Surrogate-model predictions (not simulated directly):

Calculations on Ti4C2SeS3 (space group P-1) with ML-r²SCAN yield an electron-phonon resistivity at 300 K of 59 uOhm cm.

Calculations on Zr<sub>2</sub>Nb (space group I4/mmm, #139) with ML-r²SCAN yield an electron-phonon resistivity at 300 K of 56 uOhm cm.

With ML-r²SCAN, we obtain for Mg<sub>3</sub>Zr<sub>3</sub>TiFe<sub>2</sub>P<sub>8</sub> (space group R-3m, #166) an electron-phonon resistivity at 300 K of 74 uOhm cm.

Calculations on CaInSb (space group P4/nmm, #129) with ML-r²SCAN yield an electron-phonon resistivity at 300 K of 54 uOhm cm.

Calculations on Y<sub>3</sub>Ge<sub>2</sub>Si<sub>2</sub> (space group P2<sub>1</sub>/m, #11) with ML-r²SCAN yield an electron-phonon resistivity at 300 K of 34.1 uOhm cm.

With ML-GGA-PBEsol, we obtain for Ni<sub>3</sub>InSnS<sub>2</sub> (space group P2/m, #10) an electron-phonon resistivity at 300 K of 35.9 uOhm cm.

Calculations on Sc<sub>3</sub>Bi<sub>17</sub>Sb<sub>2</sub>Se<sub>6</sub> (space group Immm, #71) with ML-PBEsol + spin-orbit coupling yield an electron-phonon resistivity at 300 K of 83 uOhm cm.

With ML-r²SCAN, we obtain for ScNb<sub>2</sub>Ge<sub>4</sub> (space group I4/mmm, #139) an electron-phonon resistivity at 300 K of 45.4 uOhm cm.